Estimates for ideal, clean interfaces

film of cubic Pd(100) on monoclinic Ta₂Te₃(20-1) | ML-predicted r2SCAN+rVV10 | work of separation W_sep: 1.67 J/m^2
film of hexagonal Nb₃Se₄(11-20) on hexagonal Lu(0001) | ML-predicted r2SCAN+rVV10 | work of separation W_sep: 2.4 J/m^2
film of cubic Ti₃AlC(100) on tetragonal ZnF₂(100) | ML-predicted r2SCAN+rVV10 (remark: this method failed a lab check: work of separation) | work of separation W_sep: 1.74 J/m^2
Fd-3m YIr2(100) on R-3m TlBiS2(10-14) | ML-predicted r2SCAN+rVV10 (remark: this method failed a lab check: work of separation) | work of separation W_sep: 1.95 J/m^2
film of cubic Pb(111) on hexagonal YSi₂(11-20) | ML-predicted r2SCAN+rVV10 | work of separation W_sep: 1 J/m^2
Fm-3m La(111) on Fd-3m ZrMo2(111) | ML-predicted r2SCAN+rVV10 | work of separation W_sep: 3.39 J/m^2
film of monoclinic Cu₆Sn₅(110) on tetragonal MgGeP₂(110) | ML-predicted r2SCAN+rVV10 (remark: this method failed a lab check: work of separation) | work of separation W_sep: 1.41 J/m^2
film of cubic SrPd₂(100) on cubic NdCd(100) | ML-predicted r2SCAN+rVV10 | work of separation W_sep: 3.12 J/m^2
P63/mmc Pm(0001) on Pnnm CuSe2(001) | ML-predicted r2SCAN+rVV10 | work of separation W_sep: 3.32 J/m^2
Fm-3m Rb2TeCl6(110) on F-43m GaSb(110) | ML-predicted r2SCAN+rVV10 | work of separation W_sep: 0.6 J/m^2
film of cubic ThRh₃(111) on hexagonal Pt₂Ge(11-21) | ML-predicted r2SCAN+rVV10 | work of separation W_sep: 3.54 J/m^2
P-6m2 TaN(10-10) on Fm-3m CdO(100) | ML-predicted r2SCAN+rVV10 (remark: this method failed a lab check: work of separation) | work of separation W_sep: 1.3 J/m^2
I4/mmm SrGa4(101) on Pm-3m LaMg(100) | ML-predicted r2SCAN+rVV10 | work of separation W_sep: 2.61 J/m^2
P6/mmm YbSi2(11-21) on Pnnm Ti2Se(100) | ML-predicted r2SCAN+rVV10 | work of separation W_sep: 2.95 J/m^2
Fm-3m ScSb(100) on F-43m ScNiSb(100) | ML-predicted r2SCAN+rVV10 (remark: this method failed a lab check: work of separation) | work of separation W_sep: 2.37 J/m^2
Fm-3m LiCl(100) on Fm-3m NiO(100) | ML-predicted r2SCAN+rVV10 | work of separation W_sep: 0.5 J/m^2
film of rhombohedral Ti₈C₅(01-15) on 4H SiC(10-10) | ML-predicted r2SCAN+rVV10 (remark: this method failed a lab check: work of separation) | work of separation W_sep: 4.57 J/m^2
Pm-3m VRh3(110) on R-3m RbSmO2(10-14) | ML-predicted r2SCAN+rVV10 (remark: this method failed a lab check: work of separation) | work of separation W_sep: 1.57 J/m^2
film of trigonal PtSe₂(0001) on trigonal Hf₂N₂S(0001) | ML-predicted r2SCAN+rVV10 (remark: this method failed a lab check: work of separation) | work of separation W_sep: 0.78 J/m^2
film of cubic ThRh₃(110) on tetragonal BaTe₂(112) | ML-predicted r2SCAN+rVV10 (remark: this method failed a lab check: work of separation) | work of separation W_sep: 2.41 J/m^2
film of tetragonal Ta₂Ni(110) on cubic Li₂O(111) | ML-predicted r2SCAN+rVV10 (remark: this method failed a lab check: work of separation) | work of separation W_sep: 1.61 J/m^2
Ir(001)/ScN(001) | ML-predicted r2SCAN+rVV10 (remark: this method failed its lab check) | work of separation W_sep: 2.25 J/m^2
R-3m KBiS2(10-14) on F-43m ScNiSb(110) | ML-predicted r2SCAN+rVV10 | work of separation W_sep: 1.06 J/m^2
film of hexagonal YCu₅(10-10) on hexagonal TiSe(10-10) | ML-predicted r2SCAN+rVV10 | work of separation W_sep: 1.68 J/m^2